Estimates, from a fitted model

For each compound: ML-estimated volume per atom [Å³]; ML-estimated CTE [10⁻⁶/K]
TbRuSi2 17.23 10
Y3Cu4Si4 16.79 12
SnH5CBr0.39N2Cl2.61 15.64 29
SmH7Ti3IO 11.58 17
Na3MnCrO8 13.53 22
Eu10B2I15 37.6 25
AgSbPdSe3 23.2 14
Eu0.89Pr0.11Cd3Co2 20.1 16
AsH7C4Se2O2 12.41 26
HoSiPd3 16.36 12
Rb3AlP2 33.0 28
Ga6H10N 12.96 25
Ca2CuC2O6F2 11.91 13
CeMn6Te6 25.3 18
orthorhombic NbIn4AuN2 [Ccce] 17.74 14
Sn0.95Pd0.05F2 17.66 25
Nd21S8Mg7C12 21.4 11
InGa2CoO6 10.97 8.0
Sr4Er2Zn2O9 14.35 12
LiPd2 15.05 15
monoclinic Cs2Ga2O7F2 [P2_1/c] 17.72 24
Cs14HfZnCl4O8 30.6 28
B0.99Ni0.01 7.53 6.1
Rb2MnP2O8 15.06 16
Ba3Nb6Ge4O26 14.21 5.7
Ga6Fe12Gd 13.59 13
Co2ScWO6 10.84 9
MoBr2 (molybdenum(II) bromide) 28.8 25
monoclinic Cs2Si6H5O4F [P2_1/c] 17.81 19
P9H9C2SCl2O3 15.14 26
AuGd2Se4Tl 26.2 13
K3PrSb2S8 28.6 24